Machine-learning estimates for possibly hypothetical materials:

[ML-r2SCAN+U] tetragonal FeMoTeO6 [P42nm, No. 102]: vibrational free energy (1000 K) = -214 meV/atom